Machine-learning estimates, not calculations

We ran ML-predicted r2SCAN on Ru migration by the interstitial mechanism in ZrO2 [P42/nmc] (tetragonal, charge +2) and found that its energy barrier for diffusion (excluding formation) is 2.68 eV. We ran estimated HSE06 on an extra K atom between lattice sites with an interstitial Be atom as its nearest neighbour in α-quartz SiO2 (remark: shallow levels aren't counted) and found that its +1/-1 level, VBM-referenced is 6.71 eV. We ran ML-HSE06 on the nearest-neighbour pair of substitutional Sr on the B site and one Sc atom in place of a host B atom in h-BN [P63/mmc] and found that its association energy for Sc_B(0) + Sr_B(+1) → Sc_B–Sr_B(+1) is 1.57 eV. We ran estimated HSE06 on Si interstitial with charge 0 in zinc-blende ZnTe and found that its kinetic barrier to long-range diffusion is 0.54 eV. We ran ML-estimated HSE06 on Li on Hf's site next to P on Hf's site in HfO2 [Pca21] (remark: shallow levels aren't counted) and found that its position of the 0/-2 level above the VBM is 1.64 eV. When the Mg_Ga substitutional defect directly beside substitutional B on the In site in crystalline InGaZnO4, with Ga and Zn ordered in rows is calculated with estimated HSE06 (remark: shallow levels aren't counted), the 0/-1 ionization level above the VBM is 0.81 eV. When the Mo_Ga-H_i pair in zinc-blende GaP [F-43m] is calculated with surrogate HSE06 (remark: shallow levels aren't counted), the thermodynamic -1/-2 level above the valence band is 2.17 eV. When Br migration by the vacancy mechanism in TiO2 [I41/amd] (anatase, on O's site, paired with a vacancy of O, charge +3) is calculated with ML-predicted r2SCAN, the activation energy for migration is 2.03 eV.